{"compound": "Ga2Sb2Mo8Se9S9", "space_group": "P-1", "method": "ML-DFT (r2SCAN)", "splitting between the top valence band and the next same-spin band [eV]": 0.050}
{"compound": "Cu2ZnF6", "space_group": "C2/m", "method": "ML-r2SCAN+U", "splitting between the top valence band and the next same-spin band [eV]": 0.021}
{"compound": "Rb6NpIrI6Br6", "space_group": "P-1", "method": "ML-r2SCAN+rVV10", "splitting between the top valence band and the next same-spin band [eV]": 0.054}
{"compound": "CuCd(AsO4)(OH)", "space_group": "Pnma", "method": "ML-DFT (r2SCAN)", "splitting between the top valence band and the next same-spin band [eV]": 0.009}
{"compound": "Cs6V3Br14", "space_group": "P1", "method": "ML-r2SCAN+U+rVV10", "splitting between the top valence band and the next same-spin band [eV]": 0.044}
{"compound": "La2NiGeO6", "space_group": "C2/m", "method": "ML-r2SCAN+U", "splitting between the top valence band and the next same-spin band [eV]": 0.091}
{"compound": "B2FeGaO6", "space_group": "Cm", "method": "ML-r2SCAN+U", "splitting between the top valence band and the next same-spin band [eV]": 0.120}
{"compound": "NaGd(SO4)2", "space_group": "P2_1/m", "method": "ML-DFT (r2SCAN)", "splitting between the top valence band and the next same-spin band [eV]": 0.003}
{"compound": "ScCrGe2O6", "space_group": "P-43n", "method": "ML-r2SCAN+U", "splitting between the top valence band and the next same-spin band [eV]": 0.008}
{"compound": "CuZn3O(AsO4)2", "space_group": "C2/m", "method": "ML-DFT (r2SCAN)", "splitting between the top valence band and the next same-spin band [eV]": 0.097}
{"compound": "Li4CuNp3O12", "space_group": "Im-3m", "method": "ML-DFT (r2SCAN)", "splitting between the top valence band and the next same-spin band [eV]": 0.011}
{"compound": "La2ScCrS6", "space_group": "P2_1/c", "method": "ML-DFT (r2SCAN)", "splitting between the top valence band and the next same-spin band [eV]": 0.027}
{"compound": "Nd2Cr3O8", "space_group": "P-1", "method": "ML-r2SCAN+U", "splitting between the top valence band and the next same-spin band [eV]": 0.102}
{"compound": "BaCrO3", "space_group": "P21/m", "method": "ML-r2SCAN+U", "splitting between the top valence band and the next same-spin band [eV]": 0.014}
{"compound": "NaPuTeSb", "space_group": "R3m", "method": "ML-r2SCAN+rVV10", "splitting between the top valence band and the next same-spin band [eV]": 0.052}
{"compound": "RbNpO2(CO3)", "space_group": "P6_3/mmc", "method": "ML-DFT (r2SCAN)", "splitting between the top valence band and the next same-spin band [eV]": 0.001}